Surrogate-model predictions

{"compound": "HfO2", "system": "N interstitial in charge state -1, monoclinic", "method": "ML-predicted r2SCAN", "kinetic barrier to long-range diffusion [eV]": 1.91}